Q: What does ML-r²SCAN give for rhombohedral Ru₃AsS₂ [R3̄m]?
A: The atomization energy per atom is 4.87 eV atom⁻¹.

Q: What does ML-r2SCAN+rVV10 give for monoclinic Y₃LaNi₂ [C2/m]?
A: The atomization energy per atom is 4.72 eV atom⁻¹.

Q: What does ML-r²SCAN give for monoclinic Ca₉Mg₉Nb₃In₃Rh₄ [C2/m]?
A: The atomization energy per atom is 3.21 eV atom⁻¹.

Task: estimate the ML-r²SCAN result for tetragonal Ca₂Pt₃Bi [P4/mmm].
Answer: atomization energy per atom 4.65 eV atom⁻¹

Q: What does ML-r²SCAN give for trigonal Ag₂CrSe₂F [P3̄m1]?
A: The atomization energy per atom is 3.36 eV atom⁻¹.

Task: estimate the ML-r2SCAN+rVV10 result for rhombohedral RbScTe₂ [R3̄m].
Answer: atomization energy per atom 3.98 eV atom⁻¹

Q: What does ML-r²SCAN give for cubic Cr₄Fe₃Ge₄RuW₄ [F4̄3m]?
A: The atomization energy per atom is 5.07 eV atom⁻¹.

Q: What does ML-r²SCAN give for trigonal Sr₃Mg₆Be₃Ir₂O₁₈ [P3̄1c]?
A: The atomization energy per atom is 5.34 eV atom⁻¹.

Q: What does ML-r²SCAN give for rhombohedral Cu₄Ga₃ [R3m]?
A: The atomization energy per atom is 3.48 eV atom⁻¹.

Task: estimate the ML-r²SCAN result for trigonal Sr₃RhO [P3].
Answer: atomization energy per atom 3.96 eV atom⁻¹

Task: estimate the ML-r²SCAN result for monoclinic IrPt₃Ge₄ [Pm].
Answer: atomization energy per atom 5.44 eV atom⁻¹

Q: What does ML-r²SCAN give for CaHfFe2Si2W6C5 [Cmm2]?
A: The atomization energy per atom is 6.89 eV atom⁻¹.

Task: estimate the ML-r²SCAN result for tetragonal Y₂AuGa₈ [P4/mmm].
Answer: atomization energy per atom 3.54 eV atom⁻¹

Q: What does ML-r²SCAN give for orthorhombic Sc₆Mg₅Zn [Cmmm]?
A: The atomization energy per atom is 2.91 eV atom⁻¹.

Q: What does ML-r²SCAN give for orthorhombic Hf₄Ti₈Ga₉Ni₂Rh [Amm2]?
A: The atomization energy per atom is 4.94 eV atom⁻¹.

Q: What does ML-r²SCAN give for Ga4Si [P213]?
A: The atomization energy per atom is 3.06 eV atom⁻¹.

Q: What does ML-r²SCAN give for monoclinic Li₆Ni₉AgO₂₀ [C2/m]?
A: The atomization energy per atom is 4.37 eV atom⁻¹.

Task: estimate the ML-r2SCAN+rVV10 result for triclinic C₁₀H₈N₂O₆V₂Zn [P1̄].
Answer: atomization energy per atom 5.32 eV atom⁻¹

Task: estimate the ML-r²SCAN result for monoclinic SrCu₂Cd₂ [C2/m].
Answer: atomization energy per atom 2.48 eV atom⁻¹

Q: What does ML-r²SCAN give for NaCoP [P4/nmm]?
A: The atomization energy per atom is 3.54 eV atom⁻¹.

Q: What does ML-r2SCAN+rVV10 give for orthorhombic Rb₂VSe₃ [Fmmm]?
A: The atomization energy per atom is 3.66 eV atom⁻¹.

Q: What does ML-r²SCAN give for orthorhombic Ba₂Ge₂Si [Pmmn]?
A: The atomization energy per atom is 3.89 eV atom⁻¹.

Q: What does ML-r²SCAN give for monoclinic Ca₈Rh₂Zn [Cm]?
A: The atomization energy per atom is 2.80 eV atom⁻¹.

Task: estimate the ML-r2SCAN+rVV10 result for orthorhombic SrHSeF [Pmmm].
Answer: atomization energy per atom 4.14 eV atom⁻¹